Surrogate-model predictions

Compound, Symmetry, Case, Functional, Remark, Result
TiO2, I41/amd, "Pt(i) with charge 0, anatase", ML-r2SCAN, -, migration barrier 1.24 eV
monoclinic HfO2, P21/c, As in place of one Hf atom paired with a Mn interstitial, ML-HSE06, -, "complex binding energy, As_Hf(+1) + Mn_i(+3) → As_Hf–Mn_i(+4) 0.2 eV"
α-Al2O3, -, Ta replacing an Al atom beside C replacing an O atom, ML-estimated HSE06, -, charge-neutral pair binding energy 5.22 eV
cubic BN, -, interstitial Pt atoms with charge +2, ML-estimated HSE06, -, migration barrier 1.98 eV
β-Ga2O3, C2/m, F at an interstitial site directly beside interstitial Co, surrogate HSE06, -, binding energy (Fermi level at the host's own trapped hole's level) 0.01 eV
zinc-blende SiGe, -, "Ga on Si's site next to Se on Ge's site, an ordered alloy", ML-HSE06, shallow levels aren't counted, +1/0 level relative to the VBM 1.04 eV
GaSb, -, "interstitially diffusing Pd carrying total charge 0, zinc-blende", estimated HSE06, -, migration barrier 0.36 eV
zinc-blende ZnTe, -, 1NN complex of the Zr_Zn substitutional defect with an extra N atom between lattice sites, ML-HSE06, -, "binding energy, neutral complex from neutral partners 1.55 eV"
wurtzite GaN, P63mc, Mn occupying one Ga site and Mn at a site normally held by Ga on neighbouring sites, ML-HSE06, shallow levels aren't counted, "-1/-2 level, VBM-referenced 2.3 eV"
rutile SnO2, -, Hf_Sn-F_i complex, ML-predicted HSE06, -, binding energy for E_F pinned at mid-gap 0.45 eV
2H-MoS2, P63/mmc, Al on Mo's site next to Nb on Mo's site, ML-HSE06, shallow levels aren't counted, E_C − ε(-1/-2) 1.09 eV
diamond cubic Si, Fd-3m, Sr occupying one Si site paired with Fe at an interstitial site at nearest-neighbour distance, ML-HSE06, -, binding energy with the Fermi level at the conduction band's bottom 0.85 eV